Machine-learning estimates, not calculations

Within estimated HSE06, the (Mg_Si + Sn_Si) complex in Si is found to have an association energy for (Mg_Si–Sn_Si)× from Mg_Si× + Sn_Si× (positive means attraction) of 0.61 eV.
Within ML-predicted HSE06, N migration by the interstitial mechanism in InP (space group F-43m) (zinc-blende, charge -1) is found to have a migration barrier of 1.64 eV.
The (Sb_C + Ti_Si) complex in 4H-SiC was studied in surrogate HSE06 (remark: shallow levels aren't counted), where its charge-state transition level (+/0) referenced to the VBM equals 2.39 eV.
Within ML-predicted HSE06, Sn on Al's site next to interstitial C in wurtzite AlN (space group P63mc) is found to have an association energy for (Sn_Al–C_i)••• from Sn_Al• + C_i•• (positive means attraction) of -1.08 eV.
The (S_O + Ti_Zr) complex in ZrHfO4 (space group Pc) (an ordered alloy) was studied in ML-predicted HSE06 (remark: shallow levels aren't counted), where its charge-state transition level (2+/0) referenced to the VBM equals 2.2 eV.
The (C_O + Cd_In) complex in bixbyite In2O3 (space group Ia-3) was studied in ML-predicted HSE06 (remark: shallow levels aren't counted), where its charge-state transition level (5+/3+) under the CBM equals 0.73 eV.
The (Cu_Si + P_Si) complex in quartz (SiO2) (space group P3_221) was studied in ML-predicted HSE06, where its association energy for neutral defects (positive means attraction) equals 6.37 eV.
Within surrogate r2SCAN, migration of the Hf_Ca–V_Ca pair in fluorite-type CaF2 (space group Fm-3m) (-2 charge state) is found to have a migration barrier of 2.25 eV.
Tin at the hafnium position neighboring a vanadium interstitial defect in monoclinic HfO2 was studied in ML-estimated HSE06, where its association energy for (Sn_Hf–vanadium_i)′ from Sn_Hf′ + vanadium_i× (positive means attraction) equals 1.02 eV.
The (Hf_Mo + Mg_Mo) complex in 2H-MoS2 was studied in ML-predicted HSE06 (remark: shallow levels aren't counted), where its charge-state transition level (−/2−) referenced to the VBM equals 0.7 eV.
Within ML-HSE06, the (S_N + Cl_i) complex in GaN is found to have an association energy for p-type limit, E_F = E_v (positive means attraction) of -0.6 eV.
S on O's site next to interstitial Fe in wurtzite ZnO (space group P63mc) was studied in ML-predicted HSE06, where its association energy for neutral defects (positive means attraction) equals 0.01 eV.
The (C_Si + Hf_Ge) complex in zinc-blende SiGe (space group F-43m) (an ordered alloy) was studied in ML-estimated HSE06, where its association energy for E_F = E_v + E_g/2 (positive means attraction) equals 0.57 eV.
Within ML-HSE06, Co_i migration in Ge (neutral) is found to have a migration barrier of 0.12 eV.
Pt_i migration in rhombohedral TaLiO3 (space group R3c) (neutral) was studied in ML-estimated r2SCAN, where its migration barrier equals 0.99 eV.
The (S_N + Te_N) complex in β-Si3N4 (space group P6_3/m) was studied in surrogate HSE06, where its association energy for (S_N–Te_N)•• from S_N• + Te_N• (positive means attraction) equals -0.34 eV.
Migration of the P_O–V_O pair in zircon-type HfSiO4 (space group I4_1/amd) (-1 charge state) was studied in estimated r2SCAN, where its migration barrier equals 3.96 eV.
The (C_O + Sn_Zr) complex in zircon-type ZrSiO4 was studied in ML-predicted HSE06, where its association energy for (C_O–Sn_Zr)′ from C_O′ + Sn_Zr× (positive means attraction) equals 0.81 eV.
The (Hf_Zn + O_i) complex in ZnGaInO4 (space group P2/m) (an ordered alloy) was studied in ML-estimated HSE06 (remark: shallow levels aren't counted), where its charge-state transition level (2+/0) referenced to the VBM equals 1.78 eV.
B_i migration in rutile GeO2 (space group P4_2/mnm) (+3 charge state) was studied in ML-predicted HSE06, where its migration barrier equals 1.05 eV.
Within ML-predicted HSE06, the (Fe_Al + Hf_Al) complex in theta-Al2O3 (remark: shallow levels aren't counted) is found to have a charge-state transition level (−/2−) referenced to the VBM of 6.25 eV.
Within ML-estimated HSE06, the (Mg_Sc + V_Sc) complex in bixbyite Sc2O3 (remark: shallow levels aren't counted) is found to have a charge-state transition level (0/−) under the CBM of 4.22 eV.
Within ML-HSE06, the (Cd_Ga + Si_P) complex in GaP (remark: shallow levels aren't counted) is found to have a charge-state transition level (−/2−) referenced to the VBM of 0.6 eV.
The (Sr_Zr + C_i) complex in m-ZrO2 was studied in surrogate HSE06, where its association energy for (Sr_Zr–C_i)′′′ from Sr_Zr′′ + C_i′ (positive means attraction) equals 0.03 eV.